Output of a DFT surrogate for possibly hypothetical materials.

We ran ML-HSE06 hybrid DFT on triclinic CoAlW<sub>2</sub>O<sub>8</sub>(2 -2 1) (space group P-1, No. 2) (from the bulk band edges) and found that its ionization potential (IP) is 6.1 eV. When the interface of AgNbO<sub>3</sub> with Pb<sub>0.5</sub>Sr<sub>0.5</sub>HfO<sub>3</sub> grown on AgNbO<sub>3</sub>(001) is calculated with an ML model of a dielectric-dependent hybrid with spin–orbit coupling (remark: this method failed a lab check), the E<sub>c</sub>(Sr<sub>0.5</sub>Pb<sub>0.5</sub>HfO<sub>3</sub>) - E<sub>c</sub>(AgNbO<sub>3</sub>) is 1.9 eV. We ran ML-r2SCAN meta-GGA on LaCoRhP2 (space group I-4m2) and found that its modulus of elasticity in shear is 58 GPa. We ran ML-r2SCAN meta-GGA on rhombohedral V<sub>4</sub>C<sub>2</sub>Al (space group R-3m, No. 166) and found that its Drude plasma frequency is 3.2 eV.